Ni$_3$As(100) [I$\bar{4}$] with an orthorhombic ZrPtGe(001) overlayer
functional: ML-r²SCAN+rVV10
remark: this method failed a lab check
work of separation per unit area: 3.34 J/m^2

orthorhombic InS(100) with a cubic KTaO$_3$(110) overlayer
functional: ML-r²SCAN+rVV10
remark: this method failed a lab check
work of separation per unit area: 0.59 J/m^2

tetragonal Rb$_2$HgO$_2$(001) with a cubic Rb$_2$O(100) overlayer
functional: ML-r²SCAN+rVV10
remark: this method failed a lab check
work of separation per unit area: 0.47 J/m^2

cubic Ge(100) with a tetragonal CuAu(110) overlayer
functional: ML-r²SCAN+rVV10
remark: this method failed a lab check
work of separation per unit area: 2.10 J/m^2

Pnma YAlO3(001) on Pbcn FeAl3Si2(001)
functional: ML-r²SCAN+rVV10
remark: this method failed a lab check
work of separation per unit area: 2.01 J/m^2

tetragonal Ga$_2$AsP(112) [zincblende (110)] with a rhombohedral NaHF$_2$(01$\bar{1}$2) overlayer, lattice match 3
functional: ML-r²SCAN+rVV10
remark: this method failed a lab check
work of separation per unit area: 0.37 J/m^2

I41/amd Sn(110) on I4/mcm Nb5Si3(101)
functional: ML-r²SCAN+rVV10
remark: this method failed a lab check
work of separation per unit area: 2.66 J/m^2

hexagonal InN(11$\bar{2}$0) with an orthorhombic SrZrO$_3$(010) overlayer
functional: ML-r²SCAN+rVV10
remark: this method failed a lab check
work of separation per unit area: 2.15 J/m^2

orthorhombic Au$_2$O$_3$(110) with a rhombohedral RbLuSe$_2$(0001) overlayer
functional: ML-r²SCAN+rVV10
remark: this method failed a lab check
work of separation per unit area: 1.24 J/m^2

rhombohedral InSe(0001) with a hexagonal WN(0001) overlayer
functional: ML-r²SCAN+rVV10
remark: this method failed a lab check
work of separation per unit area: 1.72 J/m^2

Fm-3m CsF(100) on Pbca PdSe2(001)
functional: ML-r²SCAN+rVV10
remark: this method failed a lab check
work of separation per unit area: 0.27 J/m^2

film of CsCl-type NdZn(110) on orthorhombic Ag₂BaSnSe₄(001)
functional: ML-r²SCAN+rVV10
remark: this method failed a lab check
work of separation per unit area: 1.71 J/m^2